an ML model of a dielectric-dependent hybrid with spin–orbit coupling gives the interface of β-Al$_{0.75}$In$_{0.5}$Ga$_{0.75}$O$_{3}$ with β-(Al$_{0.75}$Ga$_{0.25}$)$_{2}$O$_{3}$, pseudomorphic on β-Al$_{1.25}$In$_{0.25}$Ga$_{0.5}$O$_{3}$(010) (remark: this method failed a lab check) an E$_{c}$(second layer) - E$_{c}$(first layer) of 1.63 eV.

ML-r²SCAN predicts that a-Ga$_{0.91}$Hf$_{0.09}$O$_{1.54}$ (remark: a learned potential made the glass) has a static relative permittivity of 12.0.

ML-r²SCAN predicts that a neutral silicon vacancy (V$_{Si}$) in Ti$_{3}$Nb$_{4}$CoSi$_{2}$Se$_{6}$ [P6$_{3}$/mmc] (in the silicon-rich limit) has a formation enthalpy of 2.94 eV.

ML-r²SCAN predicts that MgNiLiGa [P$\bar{4}$m2] has a heat of formation of -0.25 eV per atom.

ML-r²SCAN predicts that SrBe2N2 [I4/mcm] has a bulk modulus B$_{0}$ of 115 GPa.

ML-r²SCAN predicts that TbCdSn [P6$_{3}$/mmc] has an elastic shear modulus of 38.3 GPa.

ML-r²SCAN with HSE06 band edges gives ZrMo2 on Ge(110) (remark: this method failed a lab check) a Φ$_{Bn}$ of 0.50 eV.

ML-r²SCAN+rVV10 gives the (001) surface of LaB2C2 [P4/mbm] a WF of 2.69 eV.

ML-r²SCAN gives the (001) V$_{3}$FePt$_{2}$ surface [P4/mmm] a WF of 4.70 eV.

ML-r²SCAN gives a neutral Ni vacancy in SrNi2Sb2 [P4/nmm] (Ni-rich) a formation enthalpy of 0.26 eV.

ML-r²SCAN+rVV10 gives a-Al$_{0.61}$B$_{0.3}$P$_{0.09}$O$_{1.59}$ (remark: a learned potential made the glass) a Young modulus of 101 GPa.

ML-r²SCAN+rVV10 gives Cu3Au(111) on YF3(111) (β-YF3 structure) (remark: this method failed a lab check) an ideal work of separation of 0.53 J/m².

ML-r²SCAN predicts that Ca$_{2}$ThIr$_{2}$ [I4/mmm] has a heat of formation of -0.60 eV per atom.

ML-r²SCAN predicts that the (131) LiNd$_{2}$S$_{3}$ surface [C2/m] has a WF of 2.60 eV.

ML-r²SCAN+rVV10 predicts that a-Al$_{0.77}$W$_{0.12}$Sn$_{0.11}$O$_{1.74}$ (remark: a learned potential made the glass) has a density ρ of 4.38 g/cm3.

ML-r²SCAN predicts that a film of crystalline TiVN$_{2}$ on a-ZrO$_{2}$, with 4.5 O/nm² at the interface (remark: a learned potential made the glass; this method failed a lab check) has an effective workfunction Φ$_{eff}$ of 5.01 eV.